formula & space group & functional & result \\
\hline
AlBe2BS4 & Pmc2_1, #26 & ML-r²SCAN & clamped-ion dielectric permittivity ε(∞) 5.64 \\
Ca2ZnSiSe5 & Cmc2_1, #36 & ML-r²SCAN & clamped-ion dielectric permittivity ε(∞) 6.74 \\
SrBe3Si4As6P2 & Imma, #74 & ML-HSE & clamped-ion dielectric permittivity ε(∞) 10.0 \\
K2Sn(OH)6 & R-3 & ML-HSE & clamped-ion dielectric permittivity ε(∞) 2.49 \\
TlYSiO4 & Pnma & ML-HSE06, on the structure from r²SCANh & high-frequency dielectric constant (HSE06) 3.70 \\
Rb2Hg2PdCl8 & C2/m, #12 & ML-HSE & clamped-ion dielectric permittivity ε(∞) 3.15 \\
NaTlHg3Br8 & Pnma, #62 & ML-r²SCAN & clamped-ion dielectric permittivity ε(∞) 4.20 \\
ZnLa2SnO6 & R-3, #148 & ML-r²SCANh & clamped-ion dielectric permittivity ε(∞) 4.33 \\
Na3GdCl6 & P2_1/c, #14 & ML-HSE & clamped-ion dielectric permittivity ε(∞) 2.64 \\
Cs6Zn6Ti4Si2O21 & P-31m & ML-r²SCAN & ε∞ (r2SCAN) 3.28 \\
C11H10N2O3 & P2_1/m, #11 & ML-HSE & clamped-ion dielectric permittivity ε(∞) 2.96 \\
NaIO2F2 & Cmcm, #63 & ML-HSE & clamped-ion dielectric permittivity ε(∞) 2.50 \\
KNb3AgAsO11 & P2_1, #4 & ML-HSE & clamped-ion dielectric permittivity ε(∞) 4.42 \\
ZnNO4·2H2O & C2/c, #15 & ML-HSE & clamped-ion dielectric permittivity ε(∞) 2.53 \\
Cs3Al3InSiSe7 & C2/c, #15 & ML-r²SCAN & ε∞ (r2SCAN) 4.61 \\
C42H24N4 & P6_3/mcm, #193 & ML-r²SCAN & ε∞ (r2SCAN) 3.67 \\
PdGe2O6 & P4_2/mnm, #136 & ML-HSE & clamped-ion dielectric permittivity ε(∞) 5.45 \\
Gd2Y3Sc27O48 & R-3, #148 & ML-HSE & clamped-ion dielectric permittivity ε(∞) 3.91 \\
CaGaVO4 & C2/m & ML-HSE & clamped-ion dielectric permittivity ε(∞) 3.80 \\
KLuZnGe2Se7 & P-1, #2 & ML-r²SCAN & ε∞ (r2SCAN) 5.82 \\
NiMgAl4O8 & Imm2 & ML-r²SCAN & clamped-ion dielectric permittivity ε(∞) 3.24 \\
Rb2K3IrO6 & C2/m, #12 & ML-r²SCAN & clamped-ion dielectric permittivity ε(∞) 5.05 \\
Y2BiScS6 & Ibca, #73 & ML-r²SCAN and r²SCAN+rVV10 & clamped-ion dielectric permittivity ε(∞) 6.98 \\
RbTlSe3 & Cmc2_1, #36 & ML-r²SCAN & ε∞ (r2SCAN) 7.39 \\